Surrogate-model predictions

ML-estimated HSE06 run on monoclinic ZrO2 (P21/c), Sn_Zr substitution next to a Ti_Zr substitution finished: binding energy (positive if they attract) (Sn_Zr(+1) + Ti_Zr(+1) → Sn_Zr–Ti_Zr(+2)) = 0.03 eV
ML-estimated HSE06 run on 4H-SiC (P63mc), 1NN complex of an empty C lattice site with the Ga-on-C substitution finished: pair binding energy (Ga_C(-1) + v_C(-1) → Ga_C–v_C(-2)) = 1.13 eV